Surrogate-model predictions

According to ML-predicted HSE06, a complex of an interstitial Cr atom and an interstitial Be atom at nearest-neighbour separation in ferroelectric orthorhombic HfO2 has an energy released by the reaction Be_i(0) + Cr_i(-2) → Be_i–Cr_i(-2) of 0.73 eV.